Estimated by a model fitted to DFT

wurtzite ZnO (space group P63mc), interstitial Zn beside Ti on the Zn site by ML-HSE06 (remark: shallow levels aren't counted) => depth of the +3/+2 level below the CBM 0.81 eV
polar orthorhombic HfO2, Ag on Hf's site next to Mg on Hf's site by surrogate HSE06 => energy lowering upon pairing, Ag_Hf(-1) + Mg_Hf(-1) → Ag_Hf–Mg_Hf(-2) 0.93 eV
NiSi (space group Pnma), vacancy-mediated Co diffusion, orthorhombic, on Si's site, paired with a vacancy of Si by estimated r2SCAN => activation energy for migration 1.75 eV
HfZrO4 (space group Pc), single Y atom replacing Hf paired with Li on the Zr sublattice at nearest-neighbour distance, an ordered alloy by ML-HSE06 => energy gain upon Li_Zr(0) + Y_Hf(-1) → Li_Zr–Y_Hf(-1) 0.66 eV